Machine-learning estimates, not calculations

theta-Al2O3 (C2/m), F on O's site next to La on Al's site; ML-estimated HSE06 hybrid DFT (remark: shallow levels aren't counted); (2−/−) thermodynamic transition level above the valence band edge 6.56 eV
diamond cubic Si (Fd-3m), interstitial Cu next to interstitial Mn; surrogate HSE06 hybrid DFT (remark: shallow levels aren't counted); (+/2+) thermodynamic transition level above the valence band edge 0.52 eV
monoclinic hafnium oxide (P2$_1$/c, No. 14), Al-on-Hf substitution adjacent to the O self-interstitial; surrogate HSE06 hybrid DFT (remark: shallow levels aren't counted); (3−/−) thermodynamic transition level above the valence band edge 2.78 eV
monoclinic gallium oxide, Be-on-Ga substitution adjacent to a Sc-on-Ga substitution; ML-predicted HSE06 hybrid DFT (remark: shallow levels aren't counted); (0/+) thermodynamic transition level above the valence band edge 0.61 eV
4H-silicon carbide, Fe interstitial adjacent to the Fe interstitial; estimated HSE06 hybrid DFT (remark: shallow levels aren't counted); (+/2+) thermodynamic transition level above the valence band edge 1.58 eV
HZO (Pc, No. 7), In-on-Hf substitution adjacent to a La-on-Hf substitution, ordered alloy phase; estimated HSE06 hybrid DFT (remark: shallow levels aren't counted); (+/2+) thermodynamic transition level above the valence band edge 0.4 eV
wurtzite AlN (P63mc), Zn on Al's site next to interstitial Li; ML-HSE06 hybrid DFT (remark: shallow levels aren't counted); (0/+) thermodynamic transition level above the valence band edge 0.29 eV
CuAu-type GaInAs$_2$, In on the As site adjacent to a Ta-on-In substitution, ordered alloy phase; ML-predicted HSE06 hybrid DFT (remark: shallow levels aren't counted); (0/+) thermodynamic transition level above the valence band edge 0.07 eV
alpha-quartz SiO2 (P3221), Mg on Si's site next to Te on O's site; estimated HSE06 hybrid DFT (remark: shallow levels aren't counted); (+/2+) thermodynamic transition level above the valence band edge 1.71 eV
IGZO (P2/m, No. 10), Li-on-Ga substitution adjacent to the Cr interstitial, ordered alloy phase; estimated HSE06 hybrid DFT (remark: shallow levels aren't counted); (0/+) thermodynamic transition level above the valence band edge 2.2 eV
wurtzite GaN (P63mc), interstitial Fe next to interstitial K; ML-HSE06 hybrid DFT (remark: shallow levels aren't counted); (2+/3+) thermodynamic transition level above the valence band edge 0.47 eV
monoclinic zirconia, Fe-on-Zr substitution adjacent to a S-on-O substitution; surrogate HSE06 hybrid DFT (remark: shallow levels aren't counted); (3+/4+) thermodynamic transition level above the valence band edge 1.13 eV